tetragonal Hf4CuP (P4/mcc, #124), (101) slab / ML-r2SCAN+rVV10 / work function φ 3.7 eV
tetragonal MgNi2Ga2 (I4/mmm, #139), (103) slab / ML-r2SCAN meta-GGA / work function φ 4.3 eV
tetragonal Ba3SrLa3Mg8Sc (P4/mmm, #123), (201) slab / ML-r2SCAN meta-GGA / work function φ 2.8 eV
hexagonal FrSc4Zr3N8 (P-6m2, #187), (20-21) slab / ML-r2SCAN+rVV10 / work function φ 2.5 eV